Properties predicted by machine learning for possibly hypothetical materials (not calculations)

[ML-r2SCAN] amorphous SiO2–HfO2 dielectric stack incorporating a layer of Yb–Eu–O with cation fractions of 75% Yb and 25% Eu (remark: a learned potential made the glass; this method failed a lab check; the HfO2 is largely crystalline): threshold voltage shift = -0.302 V